Values estimated by a neural network for real and hypothetical materials:

CaOsTeO₆ (space group P3̄1c) | ML-r²SCAN | formation energy per atom: -1.62 eV/atom